Estimated by a model fitted to DFT

With estimated r²SCAN+rVV10, we obtain for Pm-3m ZrRu(110) on Fd-3m ZrW2(110) a work per unit area to separate the interface into two free surfaces of 4.72 J/m^2.

Calculations on cubic ZnSe2(110)/rhombohedral RbTmS2(10-14) with estimated r²SCAN+rVV10 yield a work per unit area to separate the interface into two free surfaces of 0.58 J/m^2.

Calculations on hexagonal Hf5Ge3(10-10)/orthorhombic RuSb2(110) with estimated r²SCAN+rVV10 (remark: this method failed a lab check: work of separation) yield a work per unit area to separate the interface into two free surfaces of 2.67 J/m^2.

Calculations on tetragonal TiAl3(101)/orthorhombic V6Si5(010) with estimated r²SCAN+rVV10 yield a work per unit area to separate the interface into two free surfaces of 3.56 J/m^2.

Calculations on a Ta(110)/MoO2(100) stack with estimated r²SCAN+rVV10 (remark: this method has passed no lab check, and failed one on pairs that react) yield a reversible work per unit area to separate the interface into two free surfaces of 3.45 J/m^2.

Calculations on orthorhombic Ag5SbS4(110)/rhombohedral KLaTe2(01-12) with estimated r²SCAN+rVV10 yield a work per unit area to separate the interface into two free surfaces of 1.03 J/m^2.

Calculations on Pm-3m ThTe(111) on I4/mmm In(001) with estimated r²SCAN+rVV10 yield a work per unit area to separate the interface into two free surfaces of 1.86 J/m^2.

Calculations on Al(111) on Ti-ended Ti2SC(0001) (211 MAX structure) with estimated r²SCAN+rVV10 (remark: this method has passed no lab check, and failed one on pairs that react) yield a reversible work per unit area to separate the interface into two free surfaces of 3.65 J/m^2.

With estimated r²SCAN+rVV10, we obtain for fcc Cu(100)/MoSi2-type TaNi2(112) a work per unit area to separate the interface into two free surfaces of 3.5 J/m^2.

Calculations on orthorhombic CrB(021)/zircon-type TbPO4(110) with estimated r²SCAN+rVV10 (remark: this method failed a lab check: work of separation) yield a work per unit area to separate the interface into two free surfaces of 1.68 J/m^2.

With estimated r²SCAN+rVV10, we obtain for Im-3m Na(110) on Pnma Co2Si(101) a work per unit area to separate the interface into two free surfaces of 1.57 J/m^2.

Calculations on cubic GaAs(100)/orthorhombic GeSe(001) with estimated r²SCAN+rVV10 yield a work per unit area to separate the interface into two free surfaces of 0.74 J/m^2.